Estimates, from a fitted model

Columns: ML-estimated C12 [gigapascals]; ML-estimated ΔH_f [eV/atom]
intermetallic LaCo₆Sn₆ is 75 -0.25
titanium manganese boride (Ti₀.₆Mn₀.₄B₁.₉₇) is 103 -0.78
sodium calcium fluoride (NaCaF₃) is 28.8 -3.72
Ti(WO₄)₂ (P2₁3) is 73 -2.47
intermetallic TiTaMo (Im-3m) is 140 -0.14
cobalt bromide (CoBr₃) is 10.8 -0.59
Y2Zr2O7 is 104 -3.84
Ru5Pb4 is 104 0.19